# ML estimates (not simulated directly)

Crystal	Functional	Remark	Result
rhombohedral B6As(10-11)/orthorhombic LaScO3(100) stack	ML-r2SCAN+rVV10 with HSE06 band edges	-	band offset VBM(B6As) − VBM(LaScO3) 2.2 eV
cubic CsPbCl3(110)/rutile-type CoF2(100) stack	ML-r2SCAN+rVV10 with HSE06 band edges	-	band offset VBM(CsPbCl3) − VBM(CoF2) 1.7 eV
rhombohedral RbNdO2(10-14)/tetragonal CsN3(112) stack	ML-r2SCAN+rVV10 with HSE06 band edges	4f levels left out	band offset VBM(RbNdO2) − VBM(CsN3) 1.0 eV
cubic CdS(111)A/cubic C(111) stack	ML-r2SCAN+rVV10 with HSE06 band edges	-	band offset VBM(CdS) − VBM(C) 0.3 eV
Cmcm NaAlF4(010) on R-3c AlF3(01-12)	ML-r2SCAN+rVV10 with HSE06 band edges	-	band offset VBM(NaAlF4) − VBM(AlF3) 3.0 eV
trigonal GaPO4(0001)/rhombohedral MnTiO3(0001) stack	ML-r2SCAN+rVV10 with HSE06 band edges	-	band offset VBM(GaPO4) − VBM(MnTiO3) -2.1 eV
orthorhombic Si2CN4(100)/cubic SrTiO3(110) stack	ML-r2SCAN+rVV10 with HSE06 band edges	-	band offset VBM(Si2CN4) − VBM(SrTiO3) 0.9 eV
cubic AgCl(110)/high-temperature hexagonal BaAl2O4(0001) stack, lattice match 2	ML-r2SCAN+rVV10 with HSE06 band edges	-	band offset VBM(AgCl) − VBM(BaAl2O4) 1.5 eV
trigonal CaCd2Sb2(0001)/rhombohedral Bi2Se3(0001) stack	ML-r2SCAN+rVV10 with HSE06 band edges	-	band offset VBM(CaCd2Sb2) − VBM(Bi2Se3) 1.4 eV
half-Heusler TaRuSb(110)/tetragonal Cu2CdSiTe4(001) stack	ML-r2SCAN+rVV10 with HSE06 band edges	-	band offset VBM(TaRuSb) − VBM(Cu2CdSiTe4) 0.1 eV
cubic Xe(111)/InSe(0001) (P-6m2) stack	ML-r2SCAN+rVV10 with HSE06 band edges	-	band offset VBM(Xe) − VBM(InSe) -2.5 eV
orthorhombic RuGa2(001)/cubic Ge(111) stack	ML-r2SCAN+rVV10 with HSE06 band edges	-	band offset VBM(RuGa2) − VBM(Ge) 0.2 eV